However they are worded, all statements below give machine-learned estimates of the named method's results, not calculations or measurements. Some random noise has been added.

Density functional theory with estimated HSE06 puts the pair dissociation energy (energy needed to split the neutral pair into isolated neutral defects) for the nearest-neighbour pair of an extra Mo atom between lattice sites and Zr at a site normally held by Si in Si (Fd-3m) at 1.39 eV.
We report the estimated HSE06 defect-defect binding energy for Cd at a site normally held by Si adjacent to the In-on-Ge substitution in SiGe, ordered as zinc blende (the real alloy is random) (remark: all defects neutral) as 0.23 eV.
For a system consisting of a complex of one vacancy and four Sn on adjoining lattice sites in germanium with an extra Mn atom between lattice sites attached, the estimated HSE06 interstitial binding energy (relative to the existing neutral cluster and a distant neutral interstitial, positive if bound) is 1.9 eV.
For SiGe with interstitial H sitting right next to an interstitial Cr atom, we find the estimated HSE06 pair stabilization energy (energy saved by combining two neutral defects into a neutral complex) to be 1.62 eV.
The estimated HSE06 functional places the neutral-pair binding energy (positive when the pair is more stable than its separate neutral parts) for the vanadium-on-Si substitution adjacent to W on the Si sublattice in Si (Fd-3m) at 2.2 eV.
We consider Ge (Fd-3m) containing an extra Nb atom between lattice sites attached to a cluster of four Se substituted next to a vacancy (remark: all defects neutral), for which the estimated HSE06 interstitial-to-cluster binding energy is about 1.69 eV.
For substitutional Bi on the Si site and a single Li interstitial on neighbouring sites in SiGe, ordered as zinc blende (the real alloy is random), we find the estimated HSE06 neutral-pair binding energy (positive when the pair is more stable than its separate neutral parts) to be 0.3 eV.
Estimated HSE06 puts the pair binding energy (neutral charge states, negative if unbound) for a single C interstitial and the O-on-Si substitution in adjacent positions in the SiGe, ordered as zinc blende (the real alloy is random) lattice at about 2.8 eV.
Within estimated HSE06, the binding energy (neutral pair relative to its separate neutral parts, positive if bound) for the Cu_i defect in the first coordination shell of substitutional P in germanium comes to 0.2 eV.
Entry for the first-neighbour pair formed by the Y_Si substitutional defect and Cr at an interstitial site in Si (Fd-3m): estimated HSE06 pair dissociation energy (energy needed to split the neutral pair into isolated neutral defects) = 2.4 eV.
